Machine-learning estimates, not calculations

ML-estimated r²SCAN+rVV10 gives a monoclinic NdSe2(100)/cubic MgS(100) junction an ideal work of separation of 0.37 J m-2.
ML-estimated r²SCAN+rVV10 gives a cubic Pb(110)/cubic FeNi3(111) junction an ideal work of separation of 2.14 J m-2.
ML-estimated r²SCAN+rVV10 predicts that an orthorhombic CaCl2(100)/trigonal SrZn2As2(10-11) junction has an ideal work of separation of 0.33 J m-2.
ML-estimated r²SCAN+rVV10 predicts that a cubic YSe(100)/cubic ScPt3(100) junction has an ideal work of separation of 3.28 J m-2.